Estimates from a network trained on simulations for real and hypothetical materials (not first-principles results)

At the ML-DFT-r2SCAN level, amorphous Ge–Sb–Te (15 at.% Ge, 27 at.% Sb and 58 at.% Te) (remark: a learned potential made the glass) shows an ε(0) of 41.8.

At the ML-DFT-r2SCAN level, amorphous Si-Y-Zn-O-N (cation ratio Si:Y:Zn = 79:13:8, N/(N+O) = 0.18) (remark: a learned potential made the glass) shows an ε(0) of 6.88.

According to ML-DFT-r2SCAN, amorphous Sn0.5Zn0.35W0.15Ox (remark: a learned potential made the glass) has an ε(0) of 14.9.

At the ML-DFT-r2SCAN level, amorphous BNH (atomic ratio B:N:H = 51:35:14, 2.559 g/cm3) (remark: a learned potential made the glass) shows an ε(0) of 8.5.

According to ML-DFT-r2SCAN, amorphous In–As–Te–S (6 at.% In, 13 at.% As, 9 at.% Te and 72 at.% S) (remark: a learned potential made the glass) has an ε(0) of 10.1.

According to ML-DFT-r2SCAN, amorphous W–Si–B (6 at.% W, 67 at.% Si and 27 at.% B, 2.334 g/cm3) (remark: a learned potential made the glass) has an ε(0) of 20.2.

According to ML-DFT-r2SCAN, amorphous Si42Ba36Ge22 oxide (remark: a learned potential made the glass) has an ε(0) of 9.2.

At the ML-DFT-r2SCAN level, amorphous Si82Ca18 oxynitride with 15% N (remark: a learned potential made the glass) shows an ε(0) of 6.25.